These calculated values have been blurred a little, so none is exact.

The table lists the approximate r2SCAN with HSE06 band edges Schottky barrier Φn for a ScPd/O-terminated diamond (100) Schottky contact (remark: this method failed its lab check) as 3.12 eV.
The approximate r2SCAN with HSE06 band edges Schottky barrier Φn for a Pb/ZnTe (110) Schottky contact (remark: this method failed a lab check: a barrier's change between two contacts on one III–V crystal; this method failed a lab check: a barrier's change between two nitrides or other such compounds on Si or Ge) is 1.34 eV.
The predicted Schottky barrier Φn for P4/mmm FePt(100) on P42/nmc HfO2(001) (remark: this method failed a lab check: a barrier's change between two metals on one substrate), using approximate r2SCAN+rVV10 with HSE06 band edges, is about 1.66 eV.
Modelling PtGe on 6H-SiC(0001) (remark: this method failed its lab check) with approximate r2SCAN with HSE06 band edges, one finds that the Schottky barrier Φn is about 0.9 eV.
What does approximate r2SCAN with HSE06 band edges give for the Schottky barrier Φn of an Y5Si3/Si (111) Schottky contact, with interfacial Au (remark: this method failed its lab check)? 0.3 eV.
The approximate r2SCAN+rVV10 with HSE06 band edges result for the Schottky barrier Φn of the Ag (001)/NaF (001) interface is 3.8 eV.
At the approximate r2SCAN+rVV10 with HSE06 band edges level, the Schottky barrier Φn for BaSnO3 (110) covered by Mo3Ga (110) (remark: this method failed a lab check: a barrier's change between two metals on one substrate) is about -0.40 eV.
Using approximate r2SCAN with HSE06 band edges, we find that the Schottky barrier Φn for a NiAs/GaN (000-1) Schottky contact (remark: this method failed its lab check) is 1.69 eV.
The short answer is that the approximate r2SCAN with HSE06 band edges Schottky barrier Φn for Re on BAs(001) (remark: this method failed a lab check: a barrier's change between two contacts on one III–V crystal; this method failed a lab check: a barrier's change between two nitrides or other such compounds on Si or Ge) is about 1.24 eV.
The band offset CBM(Sc0.7Si0.3O1.65) − CBM(Si) obtained with approximate r2SCAN with hybrid band edges for amorphous Sc0.7Si0.3O1.65 on Si (remark: a learned potential made the glass; this method failed its lab check) is 2.09 eV.
For I41/amd Mo2N(001) on Fm-3m PbSe(100) (remark: this method failed a lab check: a barrier's change between two metals on one substrate), the Schottky barrier Φn expected from approximate r2SCAN+rVV10 with HSE06 band edges is about -0.76 eV.
Based on approximate r2SCAN with HSE06 band edges, the Schottky barrier Φn for a TaSi2/AlSb (001) Schottky contact (remark: this method failed a lab check: a barrier's change between two contacts on one III–V crystal; this method failed a lab check: a barrier's change between two nitrides or other such compounds on Si or Ge) is estimated at 1.0 eV.
For a system consisting of a V2B3/InGaAs2 (001) Schottky contact (remark: this method failed its lab check), the approximate r2SCAN with HSE06 band edges Schottky barrier Φn is about -0.19 eV.
For a W5Si3/O-terminated diamond (100) Schottky contact (remark: this method failed its lab check), the Schottky barrier Φn at the approximate r2SCAN with HSE06 band edges level of theory is 2.6 eV.
